# Predictions of a model fitted to DFT for known or invented materials

crystal	symmetry	case	method	remark	result
Mn2RhS4	P4122	-	ML-evGW0	-	predicted VBM–CBM gap 0.80 eV
BaRuAl2	Pnma	Al–Ru antisite pair, charge: 0	ML-r²SCAN	-	antisite pair formation energy (nearby sites) 1.62 eV
Cu3In2(PO4)4	P21/c	-	ML-r2SCAN and HSE06	-	electronic dielectric constant 3.06
Cu2ZnGeSe4(001) (I-42m) contacted by InTe(100) (Fm-3m), lattice match 2	-	-	ML-r2SCAN+rVV10 with HSE06 band edges	this method failed a lab check	electron barrier height 0.27 eV
K2SrZn2O4	C2/m	-	ML-HSE06	-	electronic dielectric constant 3.09
interface of PbSnO3 with KTaO3 on a (001) BiScO3 substrate	-	-	an ML model of a dielectric-dependent hybrid + spin-orbit coupling	this method failed a lab check	conduction band discontinuity ΔE_c (positive if higher in the second layer) 0.06 eV
Ti2BiAs2Pd2Au5	Fmm2	(111) surface	ML-r2SCAN+rVV10	-	vacuum work function 4.65 eV
Ca3IrGa3Ge2	P-62m	-	ML-r²SCAN	-	shear modulus 41.9 GPa
Rh6Ir2PtCo	R3	-	ML-r²SCAN	-	formation energy 0.02 eV/atom
C13H11BF2N2O (100) surface	P-1	from the bulk band edges	ML-r2SCAN+rVV10	-	E_vac − E_VBM 5.35 eV
VN on AlSb(110)	-	-	ML-r²SCAN	-	interfacial energy γ 0.59 J m⁻²
melt-quenched amorphous Si32Ga9Te59	-	-	ML-r2SCAN+rVV10	a learned potential made the glass	Young's modulus 21.6 GPa